| Compound | Space group | Method | Static dielectric constant κ |
|---|---|---|---|
| NaAsSeS | No. 6 | ML-DFT-r2SCAN | 19.6 |
| CsPtAtO6 | No. 149 | ML-DFT-r2SCAN | 9.3 |
| ZrV3O8 | No. 1 | ML-PBEsol+U | 22.4 |
| AgMgInF6 | No. 163 | ML-r2SCAN+U and HSE06 | 5.68 |
| Cs2Cd14Si6As9P9 | No. 53 | ML-r2SCAN and r2SCAN+rVV10 | 15.3 |
| RbK2GdCr2O8 | No. 5 | ML-r2SCAN+U and HSE06 | 10.4 |
| ScP2O2N3 | No. 14 | ML-DFT-r2SCAN | 11.9 |
| YHfTaO6 | Pna21 | ML-DFT-HSE06 | 22.1 |